Output of a DFT surrogate for materials that may not exist (not calculations).

[ML-r2SCAN+rVV10] monoclinic Na5Ac5I4Br6O5 (space group C2): hole mass = 4 m_e
[ML-r2SCAN+rVV10] monoclinic CH6LiN5O5 (space group P21/c): hole mass = 12 m_e
[ML-r2SCAN] Ag3Mo3O9(PO4) (space group P-1): hole mass = 8 m_e
[ML-r2SCAN+rVV10] orthorhombic BaIn2Te2S2 (space group F222): hole mass = 0.8 m_e
[ML-r2SCAN+U] triclinic BaInReO6 (space group P-1): hole mass = 5 m_e
[ML-r2SCAN+U] NaLiUI6 (space group P-31c): hole mass = 6 m_e
[ML-r2SCAN] Sr4Ti3Ag4O12 (space group I222): hole mass = 1.3 m_e
[ML-r2SCAN] orthorhombic HfBi2As2O10 (space group Pnnm): hole mass = 2.0 m_e